Output of a DFT surrogate for materials that may not exist (not first-principles results).

At the ML-r²SCAN+rVV10 with HSE06 band edges level, Cd(0001) on LaScO3(001) (orthorhombic perovskite structure) shows an electron Schottky barrier of 2.39 eV.
At the ML-r²SCAN+rVV10 with HSE06 band edges level, a film of iridium(001) on gallium oxide (100) (β-gallia structure) shows an electron Schottky barrier of 0.85 eV.
At the ML-r²SCAN+rVV10 with HSE06 band edges level, a film of copper(111) on gallium oxide (11−20) (corundum structure) shows an electron Schottky barrier of 0.82 eV.
According to ML-r²SCAN+rVV10 with HSE06 band edges, a film of osmium(0001) on magnesium fluoride (100) (rutile type) has an electron Schottky barrier of 3.25 eV.
According to ML-r²SCAN+rVV10 with HSE06 band edges, a film of nickel(001) on tantalum(V) nitride (110) (pseudobrookite type) has an electron Schottky barrier of 0.52 eV.
According to ML-r²SCAN+rVV10 with HSE06 band edges, a film of Cu3Au(111) on ceria(110) (fluorite type) has an electron Schottky barrier of 0.99 eV.
At the ML-r²SCAN+rVV10 with HSE06 band edges level, a film of rhenium(0001) on silicon carbide (10−10) (4H structure) shows an electron Schottky barrier of 1.63 eV.
According to ML-r²SCAN+rVV10 with HSE06 band edges, Re(0001) on LaPO4(001) (monazite structure) has an electron Schottky barrier of 3.13 eV.
According to ML-r²SCAN+rVV10 with HSE06 band edges, a film of tin(100) on Sr-terminated strontium hafnate (101) (orthorhombic perovskite type) has an electron Schottky barrier of 2.23 eV.
At the ML-r²SCAN+rVV10 with HSE06 band edges level, a film of niobium(110) on gallium oxide (11−20) (corundum structure) shows an electron Schottky barrier of 0.30 eV.
According to ML-r²SCAN+rVV10 with HSE06 band edges, TiN(001) on HfO2(001) (baddeleyite structure) has an electron Schottky barrier of 1.23 eV.
At the ML-r²SCAN+rVV10 with HSE06 band edges level, Cd(0001) on KMgF3(110) (cubic perovskite structure) shows an electron Schottky barrier of 3.06 eV.